Surrogate-model predictions

hexagonal NbB2 (10-11) grown on hexagonal V2AlC (0001) by ML-predicted r²SCAN+rVV10 → work of separation 4.59 J/m²
cubic SrHg (110) grown on tetragonal AgGaS2 (103) by ML-predicted r²SCAN+rVV10 (remark: this method failed a lab check: work of separation) → work of separation 1.68 J/m²
cubic SrPd2 (100) grown on tetragonal ZrSiS (001) by ML-predicted r²SCAN+rVV10 → work of separation 1.51 J/m²
orthorhombic LiC (101) grown on cubic AlP (100) by ML-predicted r²SCAN+rVV10 → work of separation 1.1 J/m²
Fm-3m Au(110) on I4/mcm CuAl2(110) by ML-predicted r²SCAN+rVV10 → work of separation 2.89 J/m²
Fddd TiSi2(001) on Im-3m Li(110) by ML-predicted r²SCAN+rVV10 → work of separation 1.71 J/m²
P42/mnm RuO2(101) on R-3c NdAlO3(10-11) by ML-predicted r²SCAN+rVV10 (remark: this method failed a lab check: work of separation) → work of separation 1.39 J/m²
cubic LaN (100) grown on trigonal BaMg2P2 (0001) by ML-predicted r²SCAN+rVV10 → work of separation 1.31 J/m²
orthorhombic W2C (010) grown on hexagonal Cd (0001) by ML-predicted r²SCAN+rVV10 → work of separation 2.44 J/m²
cubic Ta (110) grown on rhombohedral Ba3V2O8 (01-12) by ML-predicted r²SCAN+rVV10 (remark: this method failed a lab check: work of separation) → work of separation 1.29 J/m²
cubic ThO2 (110) grown on cubic Si (100) by ML-predicted r²SCAN+rVV10 → work of separation 1.24 J/m²
C2/c Ta6S(100) on Pm-3m SrMg(111) by ML-predicted r²SCAN+rVV10 → work of separation 1.9 J/m²